Compound & Space group & Theory & Cohesive energy with spin-orbit coupling [eV/atom] \\
\hline
Ba$_2$O$_{12}$Te$_3$Zn & #166 & ML-DFT (r2SCAN) & 4.25 \\